Approximate values from a learned model for materials that may not exist (not first-principles results)

With ML-r2SCAN+rVV10 with HSE06 band edges, we obtain for the cubic K2Pt(111)/rhombohedral MgAl2Se4(0001) heterojunction a valence offset (film less substrate) of 1.67 eV. With ML-r2SCAN with hybrid band edges, we obtain for a-N0.6Hf0.4O1.7 on top of monolayer MoTe2 (remark: a learned potential made the glass; this method failed a lab check) an electron barrier of 0.73 eV. With ML-r2SCAN+rVV10, we obtain for monolayer WSe2 on Ti(0001) a unrelaxed work of separation of 1.61 J/m². With ML-r2SCAN, we obtain for Ti3B2 (P4/mbm) a mean linear thermal expansion at 300 K of 6.4 ppm/K. Calculations on amorphous B45S39Te16 oxide with ML-r2SCAN+rVV10 (remark: a learned potential made the glass) yield a density of 3.22 g/cm³. Calculations on KLiPbI4 (I-4) with ML-r2SCAN+U+rVV10 yield a formation energy of -1.13 eV/atom. Calculations on Y8In7SbO24 (P-1) with ML-HSE06 yield an estimated band gap of 2.52 eV. With ML-r2SCAN+rVV10, we obtain for a-AgSe (atomic ratio Ag:Se = 13:87) (remark: a learned potential made the glass) a formation energy of 0.09 eV/atom. Calculations on LaHfTiIr2 (I-4m2) with ML-r2SCAN yield a plasma frequency of 3.29 eV. With ML-r2SCAN+rVV10 with HSE06 band edges, we obtain for the rhombohedral RbLuO2(0001)/orthorhombic InGaN2(010) [wurtzite (10-10)] heterojunction a valence offset (film less substrate) of 1.03 eV. With ML-r2SCAN, we obtain for Al2SiTe (Pna2_1) an electronic permittivity by r2SCAN of 10.0. Calculations on a-Ge–Al–O (21.4 at.% Ge, 14.3 at.% Al and 64.3 at.% O) with an ML model of a learned potential yield a density of 3.26 g/cm³.